A machine-learned model estimated all of the following values to approximate the stated functional; they are not calculations or measurements. Some random noise has been added.

The ML-estimated r²SCAN interfacial dopant segregation energy for Sb on a host lattice site at the plane of contact between YSi (CrB type) and Ge(100) (remark: an idealized interface) is about -1.4 eV.
The short answer is that the ML-estimated r²SCAN segregation energy (energy change on moving the dopant from inside the semiconductor to its most stable interface site) for the Se-on-Si substitution at the interface of Cu on Si(100) (remark: an idealized interface) is about -1.6 eV.
The best-site segregation energy (interface minus semiconductor interior) obtained with ML-estimated r²SCAN for an extra F atom between lattice sites at the junction of Hf and SiGe(100) (remark: an idealized interface) is -1.6 eV.
The ML-estimated r²SCAN segregation energy for the N-on-Ge substitution in the interfacial region of CuZn/Ge(100) (remark: an idealized interface) is -1.09 eV.
The ML-estimated r²SCAN dopant segregation energy (best interface site relative to the semiconductor interior, negative if the interface is preferred) for one Nb atom in an interstitial position where a-ErLaO3 meets Si(100) (remark: an idealized interface; a learned potential made the glass) is about -7.2 eV.
The interface segregation energy (lowest-energy interface site minus semiconductor bulk site) obtained with ML-estimated r²SCAN for the Mo_i defect at the interface of a-Y2O3 on SiGe(100) (remark: an idealized interface; a learned potential made the glass) is -0.3 eV.
Density functional theory with ML-estimated r²SCAN puts the interfacial dopant segregation energy for the TiSi2/Ge(110) interface with a single Ti interstitial (remark: an idealized interface) at -2.50 eV.
Question: For the N-on-Ge substitution at the boundary between Ge(111) and a film of MoNi3 (remark: an idealized interface), what is the interface segregation energy (lowest-energy interface site minus semiconductor bulk site) in ML-estimated r²SCAN? Answer: about -1.4 eV.
With exchange and correlation described by ML-estimated r²SCAN, the segregation energy per dopant atom for a single C atom replacing Si in the interfacial region of NbGe2/Si(111) (remark: an idealized interface) is -0.9 eV.
System: FeGe on Ge(100) with one Hf atom in an interstitial position at the interface (remark: an idealized interface); functional: ML-estimated r²SCAN; energy of segregation (dopant at the optimal interface site minus dopant in the semiconductor): -3.7 eV.
Modelling the Zr_i defect at the junction of Mo3Si and Ge(110) (remark: an idealized interface) with ML-estimated r²SCAN, one finds that the dopant segregation energy (best interface site relative to the semiconductor interior, negative if the interface is preferred) is -3.2 eV.
With ML-estimated r²SCAN, the interfacial segregation energy (energy at the preferred interface site, taking the semiconductor interior as zero) for C on a host lattice site at the interface between BaGe6 and Si(100) (remark: an idealized interface) is -0.5 eV.
For the segregation energy (negative when the best interface site is more stable than a site inside the semiconductor) of an interstitial Cl atom at the Si(110) face beneath a layer of VSi2 (CrSi2 type) (remark: an idealized interface), ML-estimated r²SCAN yields -3.3 eV.
Based on ML-estimated r²SCAN, the best-site segregation energy (interface minus semiconductor interior) for the CoSi (FeSi type)/Ge(100) interface with B on a host lattice site (remark: an idealized interface) is estimated at -0.3 eV.
The value we adopt for the ML-estimated r²SCAN best-site segregation energy (interface minus semiconductor interior) of the Al_Si substitutional defect sitting between the LaIr2 (relaxed from COD 2310884) film and the Si(110) surface (remark: an idealized interface) is -1.7 eV.
